Rough figures, taken from calculations and perturbed at random.

For reference, the approximate r2SCAN+rVV10 with HSE06 band edges conduction-band edge of SnSb2Te4 above that of PbI2 for a SnSb2Te4/lead iodide heterobilayer is about -0.5 eV.
Q: What is the approximate r²SCAN free energy change per solute atom on segregation from the bulk to grain boundaries for the Al(Ag) alloy at 450 K? A: -0.18 eV.
The approximate HSE value of the acceptor ionization energy (0/-) for Al on Y's site next to Ca on Y's site in cubic Y2O3 (Ia-3) is 1.57 eV.
The entry for MoSe2 on WS2 records the approximate r2SCAN+rVV10 with HSE06 band edges conduction-band edge of MoSe2 above that of WS2 as about 0.1 eV.
In the approximate HSE description of the Si0.5Ge0.5/Ge(001) interface containing O interstitials (at a coverage of 1.55 × 10¹⁴ atoms cm⁻²) (remark: the alloy is an ordered stand-in), the energy change on moving the impurity from bulk germanium to the interface is -1.92 eV.
The approximate HSE prediction for the energy barrier for three-dimensional migration of Co diffusing interstitially in zinc-blende gallium phosphide (net charge 0, unpaired electrons: 1) (remark: The search reached its limit of time before it had tried every likely hop, so a lower path is likelier than usual) is 0.16 eV.
Applied to F on O's site next to Si on Hf's site in HfSiO4 (I41/amd), approximate HSE gives the (2+/+) CTL below the CBM as 6.67 eV.
The approximate HSE06 + spin-orbit coupling number for the valence-band edge of InAs0.125Sb0.875 above that of InSb of InAs0.125Sb0.875/InSb on InSb(110) (remark: a layer has next to no gap) is -0.1 eV.
At the approximate r2SCAN+rVV10 level, the Wad (unrelaxed) for monolayer h-BN contacted by Ta2Se is about 0.1 J m-2.
The approximate r²SCAN upper bound to the energy barrier for migration in three dimensions for Ru diffusing interstitially in rhombohedral yttrium oxyfluoride (singly positive, unpaired electrons: 1) (remark: The lowest form's or the saddle's largest moves, in the smaller cell and then in HSE06, add up to over 0.8 Å, so HSE06's value is less sure) is about 4.0 eV.
Density functional theory with approximate HSE06 + spin-orbit coupling puts the conduction-band edge of Hg0.0625Zn0.9375Se above that of Hg0.0625Mg0.9375S for Hg0.0625Mg0.9375S/Hg0.0625Zn0.9375Se on GaAs(001) at about -0.41 eV.
The short answer is that the approximate r²SCAN highest transition state energy for dopant hopping for Hf migration by the vacancy mechanism in TiO2 (P42/mnm, rutile, on Ti's site, paired with a vacancy of Ti, charge -4) is about 2.5 eV.
For Ga on Mg's site next to a vacancy of Mg in MgO (Fm-3m), we find the approximate r²SCAN pair binding energy (Ga(Mg)[-] + V(Mg)[2-] -> (Ga(Mg)–V(Mg))[3-], energy released on pairing) to be about -0.9 eV.
For the Ag(Rh) alloy at 900 K, we find the approximate r²SCAN free energy change per solute atom on segregation from the bulk to grain boundaries to be about -0.04 eV.
The approximate r2SCAN with HSE06 band edges value of the hole Schottky barrier for largely disordered CuNb on amorphous HfSiO4 with 7 O/nm² between them (remark: a learned potential made the glass; doubtful) is about 4.01 eV.
For Mo0.75W0.25S2 on HfS2, the conduction-band edge of Mo0.75W0.25S2 above that of HfS2 at the approximate r2SCAN+rVV10 with HSE06 band edges level of theory is about 0.69 eV.
The approximate r²SCAN data give the energy change on moving the impurity from bulk germanium to the interface for substitutional Se on Ge or Si sites at the Si0.5Ge0.5/Ge(001) interface (at a coverage of 0.78 × 10¹⁴ atoms cm⁻²) (remark: the alloy is an ordered stand-in) as about -0.14 eV.
What does approximate r²SCAN give for the energy change on moving the impurity from bulk silicon to the interface of In incorporated on Ge or Si sites at the boundary between the Ge layer and the underlying Si(001) (at a coverage of 1.69 × 10¹⁴ atoms cm⁻²)? about -0.52 eV.
